# ML estimates for real and hypothetical materials

When tetragonal NbCu3Zn2 (P4/mmm) is calculated with ML-PBEsol, the E_f is -0.08 eV atom⁻¹.
We ran ML-HSE06 on F on O's site in BaLa2PtO5 (P4/mbm) (remark: further charges may be stable) and found that its (0/+) CTL above the VBM is 2.93 eV.
We ran ML-r2SCAN on the point defect V_Ca^{0} in rhombohedral Ca2AuN (R-3m) (Ca-rich) and found that its formation energy is 4.27 eV.
We ran ML-r2SCAN on trigonal Hf3Cu4Pd2 (P-3m1) and found that its free-carrier plasma frequency is 3.12 eV.
When the (3-1-21) surface of B2O3NH3 (R3) is calculated with ML-r2SCAN, the surface energy is 0.60 J m⁻².
When the a-ScPO4–GaN interface is calculated with ML-r²SCAN with hybrid band edges (remark: a learned potential made the glass; this method failed a lab check), the conduction band offset (insulator relative to the semiconductor) is 3.45 eV.
We ran ML-r²SCAN, from the Fermi surface on orthorhombic MoPd2 (Pnma) and found that its mean plasma frequency is 4.15 eV.
When orthorhombic Ca2NH (Pna2_1) is calculated with ML-r2SCAN (remark: without LO-TO splitting), the top zone-centre optical mode is 805 cm-1.